Machine-learning estimates, not calculations

With estimated r2SCAN+rVV10, we obtain for niobium(110) bonded to Ti-terminated pentatitanium trisilicide (10−11) (remark: this method has passed no lab check, and failed one on pairs that react) a work of separation of 4 J m⁻². Calculations on a film of titanium trisulfide (10-1) on silica(001) (P4_12_12) with estimated r2SCAN+rVV10 yield a work of separation of 0.88 J m⁻². With estimated r2SCAN+rVV10, we obtain for a film of Hf3Ge2(110) on YZn(110) a work of separation of 3.38 J m⁻². With estimated r2SCAN+rVV10, we obtain for a film of barium zinc oxysulfide (110) on calcium orthogermanate (101) a work of separation of 1.79 J m⁻². With estimated r2SCAN+rVV10, we obtain for a film of TaNi2(112) on cubic copper(I) iodide (110) (remark: this method failed a lab check: work of separation) a work of separation of 1.78 J m⁻². With estimated r2SCAN+rVV10, we obtain for Fm-3m NaI(110) on Pnma LaScO3(001) a work of separation of 0.5 J m⁻². Calculations on a film of palladium(111) on Nb3Al2C(110) with estimated r2SCAN+rVV10 yield a work of separation of 4.62 J m⁻². Calculations on a film of actinium dihydride (111) on HoTl(111) with estimated r2SCAN+rVV10 yield a work of separation of 1.47 J m⁻². With estimated r2SCAN+rVV10, we obtain for a film of tantalum disulfide (0001) on Ru7B3(10-10) a work of separation of 2.06 J m⁻². Calculations on a film of nickel monoaluminide (110) on InGaP2(100) [zincblende (110)] with estimated r2SCAN+rVV10 (remark: this method failed a lab check: work of separation) yield a work of separation of 1.63 J m⁻². Calculations on a film of TiW(111) [bcc (111)] on TaIr3(100) with estimated r2SCAN+rVV10 yield a work of separation of 5.89 J m⁻². Calculations on a film of dinickel silicide (100) on dicalcium aluminate (110) with estimated r2SCAN+rVV10 (remark: this method failed a lab check: work of separation) yield a work of separation of 1.38 J m⁻².